Approximate values from a learned model:

At the ML-DFT (PBEsol) level, the (321) facet of cubic Ti$_6$IrTe (titanium iridium telluride) [Pm$\bar{3}$] shows a work function of 3.53 eV.